Estimates, from a fitted model

# ML-estimated transverse sound velocity v_T [km/s]; ML-estimated melting point [K]
Cu2Sb0.08Ge0.92Se3: 2.0 960
Ar0.9Cl0.1: 1.4 130
Ba0.92Ni4Sb6.47Sn5.53: 2.4 1100
P0.2Zr0.8: 3.1 2000
LuPd0.94Co0.06Sb (F-43m, #216): 2.2 1700
Mn2.85Ni0.15Si: 3.3 1500
Sc0.4In1.6O3: 3.3 2200
Ni4Sb1.63Ge10.37: 2.6 890